{"compound": "In0.8125Ga0.1875As0.6875P0.3125–InxAl1−xAs (x = 0.625) heterointerface (substrate: InP(001))", "method": "ML-HSE06 + spin-orbit coupling", "remark": "this method failed a lab check", "valence band step from In0.625Al0.375As to In0.8125Ga0.1875As0.6875P0.3125 [eV]": 0.09}
{"compound": "Zn0.875Cd0.125S0.375Se0.625/Hg0.1875Zn0.8125S0.375Se0.625 on GaP(001)", "method": "ML-HSE06 + spin-orbit coupling", "remark": "this method failed a lab check", "valence band step from Hg0.1875Zn0.8125S0.375Se0.625 to Zn0.875Cd0.125S0.375Se0.625 [eV]": -0.15}
{"compound": "ZnxCd1−xS (x = 0.8125)–Al0.875Ga0.125As0.9375Sb0.0625 heterointerface (substrate: GaSb(001))", "method": "ML-HSE06 + spin-orbit coupling", "remark": "this method failed a lab check", "valence band step from Al0.875Ga0.125As0.9375Sb0.0625 to Zn0.8125Cd0.1875S [eV]": -0.90}
{"compound": "InxGa1−xAs (x = 0.625)–InAs heterointerface (substrate: InP(001))", "method": "ML-HSE06 + spin-orbit coupling", "remark": "this method failed a lab check", "valence band step from InAs to In0.625Ga0.375As [eV]": -0.11}
{"compound": "In0.5Ga0.5As0.875P0.125–GaSb heterointerface (substrate: InP(001))", "method": "ML-HSE06 + spin-orbit coupling", "remark": "this method failed a lab check", "valence band step from GaSb to In0.5Ga0.5As0.875P0.125 [eV]": -0.85}
{"compound": "InxGa1−xP (x = 0.875)–In0.5Al0.5As0.75Sb0.25 heterointerface (substrate: AlAs0.75Sb0.25(001))", "method": "ML-HSE06 + spin-orbit coupling", "remark": "this method failed a lab check", "valence band step from In0.5Al0.5As0.75Sb0.25 to In0.875Ga0.125P [eV]": -0.63}
{"compound": "InxGa1−xAs (x = 0.6875)–CdS heterointerface (substrate: InP(001))", "method": "ML-HSE06 + spin-orbit coupling", "remark": "this method failed a lab check", "valence band step from CdS to In0.6875Ga0.3125As [eV]": 1.40}
{"compound": "HgxCd1−xS (x = 0.0625)–In0.875Ga0.125As0.6875P0.3125 heterointerface (substrate: InP(001))", "method": "ML-HSE06 + spin-orbit coupling", "remark": "this method failed a lab check", "valence band step from In0.875Ga0.125As0.6875P0.3125 to Hg0.0625Cd0.9375S [eV]": -1.22}
{"compound": "In0.4375Al0.1875Ga0.375As0.25P0.75–GaAs1−xPx (x = 0.1875) heterointerface (substrate: GaAs(001))", "method": "ML-HSE06 + spin-orbit coupling", "remark": "this method failed a lab check", "valence band step from GaAs0.8125P0.1875 to In0.4375Al0.1875Ga0.375As0.25P0.75 [eV]": -0.35}
{"compound": "InAs1−xPx (x = 0.125)–AlSb heterointerface (substrate: In0.8125Ga0.1875P(110))", "method": "ML-HSE06 + spin-orbit coupling", "remark": "this method failed a lab check", "valence band step from AlSb to InAs0.875P0.125 [eV]": -0.39}
{"compound": "Hg0.0625Zn0.6875Cd0.25Se–Zn0.6875Mg0.3125Se0.5625Te0.4375 heterointerface (substrate: Hg0.4375Cd0.5625S(001))", "method": "ML-HSE06 + spin-orbit coupling", "remark": "this method failed a lab check", "valence band step from Zn0.6875Mg0.3125Se0.5625Te0.4375 to Hg0.0625Zn0.6875Cd0.25Se [eV]": -0.23}
{"compound": "InxGa1−xP (x = 0.5625)–InxAl1−xP (x = 0.8125) heterointerface (substrate: AlAs0.5Sb0.5(001))", "method": "ML-HSE06 + spin-orbit coupling", "remark": "this method failed a lab check", "valence band step from In0.8125Al0.1875P to In0.5625Ga0.4375P [eV]": 0.20}
{"compound": "CdSe–InxAl1−xAs (x = 0.125) heterointerface (substrate: AlSb(001))", "method": "ML-HSE06 + spin-orbit coupling", "remark": "this method failed a lab check", "valence band step from In0.125Al0.875As to CdSe [eV]": -0.71}
{"compound": "InAs1−xSbx (x = 0.9375)–Si heterointerface (substrate: GaAs(001))", "method": "ML-HSE06 + spin-orbit coupling", "remark": "this method failed a lab check", "valence band step from Si to InAs0.0625Sb0.9375 [eV]": 1.41}
{"compound": "In0.1875Al0.625Ga0.1875As0.25Sb0.75–In0.6875Ga0.3125As0.5P0.5 heterointerface (substrate: Al0.8125Ga0.1875Sb(001))", "method": "ML-HSE06 + spin-orbit coupling", "remark": "this method failed a lab check", "valence band step from In0.6875Ga0.3125As0.5P0.5 to In0.1875Al0.625Ga0.1875As0.25Sb0.75 [eV]": 0.17}
{"compound": "In0.6875Ga0.3125As0.5P0.5–InxGa1−xP (x = 0.8125) heterointerface (substrate: InP(001))", "method": "ML-HSE06 + spin-orbit coupling", "remark": "this method failed a lab check", "valence band step from In0.8125Ga0.1875P to In0.6875Ga0.3125As0.5P0.5 [eV]": 0.20}